Estimates, from a fitted model

Columns: ML-estimated Debye θ [K]; ML-estimated enthalpy of formation ΔH_f [eV/atom]; ML-estimated shear modulus [GPa]; ML-estimated thermal conductivity [W/(m K)]; ML-estimated bulk modulus [GPa]
AlFe<sub>2</sub>B<sub>1.9</sub>Si<sub>0.1</sub>, 687 -0.36 109 16.6 165
TaAsSe2O8, 304 -1.60 32.3 2.31 39.5
Cu1 Ta1 Ti1, 320 -0.07 64 26.7 153
Dy4 Pd1 Rh1, 172 -0.67 18.7 1.88 70
HfTi2Sn4, 287 -0.42 55 7.9 102
B4 Nd5 Ni21, 380 -0.39 65 28.9 151
Ba1 P2 W2 (I4/mmm, no. 139), 303 -0.64 56 13.9 88
Y6MnS2, 280 -1.02 38.6 1.90 69
Ni3 P1 Sr1 (P4/nmm, no. 129), 295 -0.61 48.6 16.5 97
As2 Hf2 K1, 225 -0.91 36.1 7.8 64
LaV<sub>0.87</sub>Ba<sub>0.13</sub>NiO<sub>4</sub>, 439 -2.71 70 2.83 140
SmMn<sub>2</sub>Ge<sub>1.13</sub>Si<sub>0.87</sub>, 385 -0.60 67 3.95 99
Ga1 Hf3 O1, 290 -1.42 82 12.6 162
As1 Pt4 (P4/nmm, no. 129), 205 -0.13 49.5 11.1 218
As1 Fe2 La1 O1, 290 -1.43 50 3.28 94
Mg0.6Hg2.4Sb0.995Bi0.995Te0.01, 111 -0.09 11.4 2.41 42.5